Mg8S4N2O9 (P3) was studied in ML-DFT (r2SCAN), where its total (electronic + ionic) dielectric constant equals 7.8. orthorhombic Li₂AgNbS₄ (Pmn2₁) (temperature: 300) was studied in ML-r2SCAN+rVV10, where its direction-averaged phonon thermal conductivity of the isotopically pure crystal at 300 K from the Boltzmann transport equation with r2SCAN equals 1.21 W/mK. cubic KF (100) on a cubic LuNiSb (110) substrate was studied in ML-r2SCAN+rVV10 with HSE06 band edges, where its valence band offset ΔE_v (positive if lower in LuNiSb) equals -6.92 eV. Within ML-DFT (r2SCAN), the crystalline TiN–HfO₂ interface, with 7 O/nm² at the interface (remark: a learned potential made the glass) is found to have an unrelaxed work of separation of 4.95 J/m2.